PtSn on Si(001), with segregated Ge / ML-r²SCAN with HSE06 band edges (remark: this method failed a lab check) / electron Schottky barrier 0.7 eV
TiSb2 on AlGaN2(10-10) / ML-r²SCAN with HSE06 band edges (remark: this method failed a lab check) / electron Schottky barrier 1.2 eV
interface between Zr₂Si and 3C-SiC(001) / ML-r²SCAN with HSE06 band edges (remark: this method failed a lab check) / electron Schottky barrier 0.5 eV
interface between TaIr₃ and 3C-SiC(110) / ML-r²SCAN with HSE06 band edges (remark: this method failed a lab check) / electron Schottky barrier 0.8 eV
interface between Ni₃Si and AlP(001) / ML-r²SCAN with HSE06 band edges (remark: this method failed a lab check) / electron Schottky barrier 0.7 eV
interface between Zr₃Cu₄Si₂ and Ge(111) / ML-r²SCAN with HSE06 band edges (remark: this method failed a lab check) / electron Schottky barrier 0.5 eV
LaPd3 on ZnO(0001) / ML-r²SCAN with HSE06 band edges (remark: this method failed a lab check) / electron Schottky barrier -0.6 eV
interface between HfRh₃ and GaN(0001̄) / ML-r²SCAN with HSE06 band edges (remark: this method failed a lab check) / electron Schottky barrier 1.2 eV
interface between PdSn and AlAs(001) / ML-r²SCAN with HSE06 band edges (remark: this method failed a lab check) / electron Schottky barrier 0.9 eV
interface between Zr₃Fe and Ge(001) / ML-r²SCAN with HSE06 band edges (remark: this method failed a lab check) / electron Schottky barrier 0.4 eV
interface between Ta₅Si₃ and AlGaAs₂(001) / ML-r²SCAN with HSE06 band edges (remark: this method failed a lab check) / electron Schottky barrier 0.9 eV
interface between LaPt₅ and β-Ga₂O₃(2̄01) / ML-r²SCAN with HSE06 band edges (remark: this method failed a lab check) / electron Schottky barrier 0.5 eV
interface between ScPd and Cd₂SeTe(110) / ML-r²SCAN with HSE06 band edges (remark: this method failed a lab check) / electron Schottky barrier -0.3 eV
MoP on Si(111) / ML-r²SCAN with HSE06 band edges (remark: this method failed a lab check) / electron Schottky barrier 0.5 eV
interface between ZrCu₅ and Si(110), with segregated B / ML-r²SCAN with HSE06 band edges (remark: this method failed a lab check) / electron Schottky barrier 0.5 eV
interface between NbRh₃ and Ge(110) / ML-r²SCAN with HSE06 band edges (remark: this method failed a lab check) / electron Schottky barrier 0.6 eV
interface between TiNi and In₂AsP(001) / ML-r²SCAN with HSE06 band edges (remark: this method failed a lab check) / electron Schottky barrier -0.1 eV
interface between TiIr and AlP(001) / ML-r²SCAN with HSE06 band edges (remark: this method failed a lab check) / electron Schottky barrier 0.6 eV
interface between TaCr₂ and GaN(101̄0) / ML-r²SCAN with HSE06 band edges (remark: this method failed a lab check) / electron Schottky barrier 0.7 eV
WRh3 on Ge(001) / ML-r²SCAN with HSE06 band edges (remark: this method failed a lab check) / electron Schottky barrier 0.6 eV
interface between ZrPt₃ and InGaP₂(110) / ML-r²SCAN with HSE06 band edges (remark: this method failed a lab check) / electron Schottky barrier 0.8 eV
interface between MgIn and ZnO(0001) / ML-r²SCAN with HSE06 band edges (remark: this method failed a lab check) / electron Schottky barrier -0.3 eV
interface between PdTe and AlGaN₂(101̄0) / ML-r²SCAN with HSE06 band edges (remark: this method failed a lab check) / electron Schottky barrier 2.2 eV
interface between SnP₃ and GaN(101̄0) / ML-r²SCAN with HSE06 band edges (remark: this method failed a lab check) / electron Schottky barrier 0.7 eV